ML-r²SCAN+rVV10 predicts that La$_{2}$In$_{5}$Bi$_{5}$ (C2/m) has a lowest plasmon of 12.0 eV.